ML estimates for real and hypothetical materials.

- Pb2ZrTiO6(100) [perovskite (110)]/SnTe(110) stack: ML-r2SCAN+rVV10 with HSE06 band edges valence band step from SnTe to Pb2ZrTiO6 -2.92 eV
- InGaO3(11-20)/NaBr(100) stack: ML-r2SCAN+rVV10 with HSE06 band edges valence band step from NaBr to InGaO3 -0.13 eV
- NaBr(110)/KMgH3(110) stack: ML-r2SCAN+rVV10 with HSE06 band edges valence band step from KMgH3 to NaBr -1.51 eV
- GaSb(110)/hexagonal BAs(0001) stack: ML-r2SCAN+rVV10 with HSE06 band edges valence band step from BAs to GaSb 0.65 eV